Surrogate-model predictions

{"compound": "m-ZrO2", "system": "Ge–In defect pair (Ge_Zr–In_Zr)", "method": "ML-hybrid DFT (HSE06)", "complex binding energy (Ge_Zr[0] + In_Zr[0] -> (Ge_Zr-In_Zr)[0], positive = bound) [eV]": 0.47}
{"compound": "monoclinic HfO2", "space_group": "P21/c", "system": "Al on Hf's site next to interstitial Cu", "method": "surrogate hybrid DFT (HSE06)", "complex binding energy (Al_Hf[-] + Cu_i[2+] -> (Al_Hf-Cu_i)[+], positive = bound) [eV]": 1.53}
{"compound": "wurtzite GaN", "space_group": "P63mc", "system": "F–Be defect pair (F_N–Be_i)", "method": "ML-hybrid DFT (HSE06)", "remark": "shallow levels aren't counted", "(2+/0) charge transition level below the CBM [eV]": 0.26}
{"compound": "α-Al2O3", "system": "Ba–Li defect pair (Ba_Al–Li_i)", "method": "estimated hybrid DFT (HSE06)", "complex binding energy (Fermi energy at the conduction band edge, positive = bound) [eV]": 0.36}
{"compound": "diamond cubic Si", "system": "vacancy–Co defect pair (V_Si–Co_i)", "method": "ML-predicted hybrid DFT (HSE06)", "remark": "shallow levels aren't counted", "(0/-) charge transition level above the VBM [eV]": 0.68}
{"compound": "2H-WSe2", "space_group": "P63/mmc", "system": "Ba on W's site next to interstitial W", "method": "estimated hybrid DFT (HSE06)", "complex binding energy (neutral pair from neutral constituents, positive = bound) [eV]": 2.85}
{"compound": "alpha-quartz GeO2", "system": "Mn–N defect pair (Mn_Ge–N_i)", "method": "surrogate hybrid DFT (HSE06)", "complex binding energy (Mn_Ge[0] + N_i[0] -> (Mn_Ge-N_i)[0], positive = bound) [eV]": 1.29}
{"compound": "ZB GaAs", "system": "Ta–Y defect pair (Ta_Ga–Y_Ga)", "method": "ML-predicted hybrid DFT (HSE06)", "complex binding energy (Fermi energy at mid-gap, positive = bound) [eV]": 0.09}